Output of a DFT surrogate for real and hypothetical materials (not calculations).

## K2CrFeCu2F12 [P1]
ML-r2SCAN+U results
hole mass: 15.2 m_e

## monoclinic Pr$_2$W$_3$O$_{12}$ [#15]
ML-HSE06 with spin-orbit coupling where it matters, averaged at 300 K, over all directions results
mean hole mass in HSE06: 5.8 mₑ

## cubic MgReF$_6$ [#225]
ML-DFT-r2SCAN results
hole mass: 7.1 m_e

## K3Na6Sb2AsS12 [I-42m]
ML-DFT-r2SCAN results
hole mass: 4.4 m_e

## Ca5Ga2Sb6 [Pbam]
ML-r2SCAN+rVV10 results
hole mass: 0.40 m_e

## Ge12H9Br2Te3Pb [Cc]
ML-r2SCAN+rVV10 results
hole mass: 1.11 m_e

## monoclinic V$_3$P$_2$H$_5$O$_{10}$ [#12]
ML-r2SCAN+U results
hole mass: 14.0 m_e

## monoclinic Rb$_2$Mg$_2$O$_3$ [#12]
ML-DFT-r2SCAN results
hole mass: 3.9 m_e

## Ga3AlN4 [Pm]
ML-DFT-r2SCAN results
hole mass: 1.44 m_e

## monoclinic Fe$_4$NiOF$_{11}$ [#5]
ML-r2SCAN+U results
hole mass: 22.6 m_e

## monoclinic Sm$_2$ZnIn$_6$CuO$_{14}$ [#15]
ML-DFT-r2SCAN results
hole mass: 10.0 m_e

## monoclinic PdSe$_2$O$_5$ [#15]
ML-DFT-r2SCAN results
hole mass: 3.5 m_e

## Rb2RhF6 [P-3m1]
ML-DFT-r2SCAN results
hole mass: 19.8 m_e

## rhombohedral Tl$_2$Hf(BO$_3$)$_2$ [#166]
ML-r2SCAN+rVV10 results
hole mass: 1.90 m_e

## triclinic BaSrCa$_4$O$_6$ [#2]
ML-r2SCAN, averaged at 300 K, over all directions results
mean hole mass: 1.59 mₑ

## triclinic Mg$_3$Zn$_3$PAuS$_7$ [#2]
ML-r2SCAN+rVV10, averaged at 300 K results
mean hole mass: 1.46 mₑ